Surrogate-model predictions

compound & system & functional & remark & (0/+1) thermodynamic transition level above the valence band edge [eV] \\
\hline
Si & B substitutional adjacent to the vanadium interstitial & estimated HSE06 & shallow levels aren't counted & 0.83 \\